Ba4BiS2 [P4/mmm, no. 123] was studied in ML-r²SCAN, where its shear modulus G equals 17.0 GPa.

Within ML-r²SCAN, Bi14O20(SO4) [Cm] is found to have a shear modulus G of 24.0 GPa.